Please note that all values here are machine-learned estimates of the indicated method's results, not actual calculations or measurements. Some random noise has been added.

With exchange and correlation described by estimated r2SCAN, the segregation energy for one Zr atom in an interstitial position at the plane of contact between Rh and Si(001) (remark: an idealized interface) is -3.66 eV.
Estimated r2SCAN predicts the minimum segregation energy (interface minus semiconductor interior, at the most favourable site) for a single Na interstitial at an interface site in the TiRh3 (relaxed from COD 1537861)/Si(001) stack (remark: an idealized interface) to be -2.4 eV.
Result for an interface between Gd5Si3 and Si(111) containing an extra B atom between lattice sites (remark: an idealized interface), estimated r2SCAN level, dopant segregation energy: -4.35 eV.
This section concerns interstitial B at the Si(001) face beneath a layer of WGe2 (remark: an idealized interface), whose dopant segregation energy (positive if the dopant prefers the semiconductor interior to every interface site) in estimated r2SCAN is -3.82 eV.
Estimated r2SCAN interfacial segregation energy (energy at the preferred interface site, taking the semiconductor interior as zero) for CoSi (FeSi type) on Ge(001) with one B atom in place of a host Ge atom at the interface (remark: an idealized interface): about -0.51 eV.
For the segregation energy (energy change on moving the dopant from inside the semiconductor to its most stable interface site) of a single Ge atom replacing Si at the boundary between Si(001) and a film of Cu (fcc) (remark: an idealized interface), estimated r2SCAN yields -0.11 eV.
The estimated r2SCAN result for the solute segregation energy (energy with the dopant at its preferred interface site less that with it in the semiconductor) of a substitutional As atom sitting between the YGe (CrB type) film and the Si(001) surface (remark: an idealized interface) is -1.48 eV.
Note that the estimated r2SCAN interfacial segregation energy (energy at the preferred interface site, taking the semiconductor interior as zero) for Zn at a site normally held by Si placed at the amorphous B0.9Hf0.1O1.55-on-Si(001) interface (remark: an idealized interface; a learned potential made the glass) is -0.44 eV.
Applied to a single Zn interstitial located at the Si(001)/YGa6 boundary (remark: an idealized interface), estimated r2SCAN gives the interfacial dopant segregation energy as -2.0 eV.
Estimated r2SCAN interface segregation energy for Te occupying one Si site in the interfacial region of W/SiGe(110) (remark: an idealized interface): about -2.1 eV.
Estimated r2SCAN puts the interfacial segregation energy for the amorphous Sc0.9Hf0.1O1.55/Si(001) heterointerface hosting vanadium at an interstitial site (remark: an idealized interface; a learned potential made the glass) at -0.7 eV.
If you need the energy of segregation (dopant at the optimal interface site minus dopant in the semiconductor) for Al substituting for Si at the interface between V and Si(110) (remark: an idealized interface), estimated r2SCAN gives -1.3 eV.
